Rough figures, taken from calculations and perturbed at random.

For Ni3Ge on top of InP(001) (remark: this method failed its lab check), approximate r2SCAN with HSE06 band edges gives the electron barrier as about 0.7 eV.
We report the approximate r2SCAN meta-GGA free energy of segregation to grain boundaries for phosphorus in iridium at 800 K as about -1.7 eV.
Going by approximate HSE06 with spin–orbit coupling, the electron barrier from the first layer into the second for the In0.375Al0.1875Ga0.4375As/Al0.4375Ga0.5625As0.4375Sb0.5625 heterojunction (substrate: InP(001)) should be 1.01 eV.
For a system consisting of vanadium migration by the vacancy mechanism in Ir (Fm-3m, fcc, on Ir's site, paired with a vacancy of Ir), the approximate r2SCAN meta-GGA activation energy of diffusion is 4.59 eV.
The approximate HSE06 hybrid DFT functional places the metastable transition level below conduction band (-3/-4) for P on Si's site next to interstitial H in β-Si3N4 (P63/m) (remark: some electrons of P_Si–H_i(-4) may be the host's own; P_Si–H_i(-4) may not be converged) at about 1.13 eV.
For Ge on (001)-oriented Si0.25Ge0.75 with S occupying Ge or Si lattice sites at the interface (1.59×10¹⁴ per cm²) (remark: the alloy is an ordered stand-in), the partition energy (inside Ge less inside Si0.25Ge0.75) at the approximate HSE06 hybrid DFT level of theory is 0.23 eV.
Within approximate HSE06 hybrid DFT, the transition level below conduction band (-2/-3) for the H interstitial next to an O monovacancy (H_{i}–V_{O}) in ordered Hf0.5Zr0.5O2 (Pc, an ordered alloy) comes to about -0.14 eV.
Checked the approximate r2SCAN meta-GGA lowest energy found relative to the nearest pair (charge 0, 4.57 Å apart) for N at the O position next to Al at the Zn position (N_{O}–Al_{Zn}) in ZnO and got about 0.25 eV.
Within approximate HSE06 hybrid DFT, the metastable transition level above valence band (+1/0) for Zn at the Ga position next to S at the O position (Zn_{Ga}–S_{O}) in β-Ga2O3 comes to 2.6 eV.
Approximate HSE06 hybrid DFT predicts the metastable transition level below conduction band (-2/-3) for the F interstitial next to Be at the Si position (F_{i}–Be_{Si}) in 4H-SiC (remark: Be_Si–F_i can rearrange into a lower defect) to be about 0.19 eV.
